* P4/mmm TiAl(001) on Pm-3m SrTiO3(110): ML-r2SCAN+rVV10 with HSE06 band edges (remark: this method failed a lab check) Schottky barrier Φ$_n$ 0.04 eV
* tetragonal AcYNi$_2$C in P4mm, no. 99, (001) facet: ML-r2SCAN+rVV10 work function Φ 2.58 eV
* amorphous Zr$_{0.57}$Y$_{0.43}$O$_{0.441}$N$_{0.896}$: ML-r2SCAN with HSE06's shift (remark: a learned potential made the glass; this method failed a lab check) estimated optical band gap (Tauc) 2.83 eV
* tetragonal Ba$_6$SrNi$_2$Se$_9$ in I4mm, no. 107: ML-r2SCAN+U bulk modulus B 40.7 GPa
* BaCu2SnSeS3 in P1, at 300 K: ML-r²SCAN phonon thermal conductivity of the isotopically pure crystal 1.06 W m⁻¹ K⁻¹
* single-layer BiOCl contacted by Au (110): ML-r2SCAN+rVV10 unrelaxed separation energy per unit area 0.44 J m-2
* monoclinic Dy$_2$Se$_4$O$_{11}$ in C2/c, no. 15: ML-r²SCAN valence-band hole effective mass 3.9 m_e
* monoclinic Sr$_2$AlGeP in P2$_1$/m, no. 11, Si$_\text{Al}$ center: ML-r2SCAN+rVV10 with HSE06 band edges (remark: further charges may be stable) (+1/0) charge transition level above the VBM 0.59 eV
* tetragonal Fe$_6$NiPb in P4/mmm, no. 123: ML-GGA-PBEsol ρ(300 K) 14.8 μΩ-cm
* tetragonal ScAsO$_4$ in I4$_1$md, no. 109, (100) facet: ML-r2SCAN+U ionization energy 7.67 eV
* GaAlEr₂Y₂Si₅ in P2/m: ML-r²SCAN formation energy per atom -0.71 eV/atom
* Pt (001) bonded to TiO$_2$ (101) (rutile type): ML-r2SCAN+rVV10 with HSE06 band edges Schottky barrier Φ$_n$ 0.95 eV